According to ML-r2SCAN+rVV10, PuOCl₄ (I4/m) (at a temperature of 300 K) has a median heat-carrier speed of 2.41 km s⁻¹.